Approximate values from a learned model for possibly hypothetical materials (not calculations).

We ran ML-r2SCAN+rVV10 with HSE06 band edges on a cubic Ag(111)/rhombohedral B6P(0001) stack (remark: this method failed a lab check) and found that its electron barrier is 1.46 eV.
When Ti6WCo5 in Immm is calculated with ML-r2SCAN, the plasma frequency is 3.35 eV.